Formula & Symmetry & Functional & Bulk modulus B0 [GPa] \\
\hline
Ni₄Ga₃Si & C2/m, monoclinic & ML-DFT-r2SCAN & 170 \\
Na₃Ir(BrO₂)₆ & P3, trigonal & ML-DFT-r2SCAN & 23.4 \\